These calculated values have been blurred a little, so none is exact

4H-SiC (space group P63mc), Cl on C's site next to P on Si's site by approximate HSE06 → transition level above valence band (+1/0) 2.21 eV